Estimates, from a fitted model

For each compound: ML-estimated band gap [eV]; ML-estimated Hill shear modulus [GPa]; ML-estimated highest optical mode frequency [meV]; ML-estimated thermal conductivity k [W/(m K)]
H1 Ni1 S2 0.9 24.2 204 5.0
Ga1.2Sb0.8Se0.15 0.67 30.6 31.0 4.69
Br1 O1 Tb1 5.3 28.5 61.1 3.14
Ga1.13Cu0.87Se2.1 1.6 29.3 31.4 4.90
Hg3 K2 O8 Sn2 2.7 24.4 88.4 1.65
Al1.57Sc0.43O3 6.8 111 104 7.4
Fe5 O12 Sm3 1.9 70 89.1 4.81
ZnSc2S2.72Se1.28 1.8 31.6 44.6 2.94